Estimates for ideal, clean interfaces

Calculations on a P6/mmm YCu5(0001)/Fm-3m Pb(111) stack with surrogate r2SCAN+rVV10 yield an ideal work of separation (W_sep) of 1.86 J m-2.
Calculations on a Pm-3m Cu3Au(100)/P-3m1 Ni2In3(0001) stack with surrogate r2SCAN+rVV10 yield an ideal work of separation (W_sep) of 2.52 J m-2.
With surrogate r2SCAN+rVV10, we obtain for a P21/m NbSe3(001)/P6/mmm HfB2(10-11) stack an ideal work of separation (W_sep) of 1.72 J m-2.
Calculations on a P4/mmm FeNi(001)/P4/mbm Hf3Si2(110) stack with surrogate r2SCAN+rVV10 yield an ideal work of separation (W_sep) of 4.44 J m-2.
With surrogate r2SCAN+rVV10, we obtain for a P63/mmc InSe(0001)/Fm-3m NiO(100) stack an ideal work of separation (W_sep) of 0.56 J m-2.
Calculations on P4/mmm CuAu(101) on Pm-3m FeCo(110) with surrogate r2SCAN+rVV10 yield an ideal work of separation (W_sep) of 3.2 J m-2.
Calculations on Bi(0001)/AlN(11−20) with surrogate r2SCAN+rVV10 (remark: this method failed its lab check) yield a separation work of 0.5 J m-2.
With surrogate r2SCAN+rVV10, we obtain for a C2/m NbAs2(10-1)/Pm-3m PdCu3(111) stack an ideal work of separation (W_sep) of 2.21 J m-2.
With surrogate r2SCAN+rVV10, we obtain for a P63/mmc Ta3AlC2(0001)/Fm-3m MgS(100) stack (remark: this method failed a lab check: work of separation) an ideal work of separation (W_sep) of 1.62 J m-2.
Calculations on Pm-3m VRh3(100) on Fd-3m ZrW2(111) with surrogate r2SCAN+rVV10 yield an ideal work of separation (W_sep) of 5.8 J m-2.
With surrogate r2SCAN+rVV10, we obtain for a Pm-3m TiIr3(100)/P63/mcm Zr5Si3(10-10) stack an ideal work of separation (W_sep) of 5.92 J m-2.
With surrogate r2SCAN+rVV10, we obtain for a Fm-3m Ni(111)/P21/c Co2Al9(001) stack an ideal work of separation (W_sep) of 4.12 J m-2.
With surrogate r2SCAN+rVV10, we obtain for a Pnma Cr3C2(001)/Fm-3m Rh(100) stack an ideal work of separation (W_sep) of 6.04 J m-2.
Calculations on Y(0001)/rock salt-structured TaN(110) with surrogate r2SCAN+rVV10 (remark: this method has passed no lab check, and failed one on pairs that react) yield a separation work of 3.92 J m-2.
With surrogate r2SCAN+rVV10, we obtain for I4/m Nb5Te4(110) on Pm-3m SmRh(100) an ideal work of separation (W_sep) of 2.1 J m-2.
Calculations on a R-3m Sb(0001)/R-3 ZnGeO3(0001) stack with surrogate r2SCAN+rVV10 (remark: this method failed a lab check: work of separation) yield an ideal work of separation (W_sep) of 0.45 J m-2.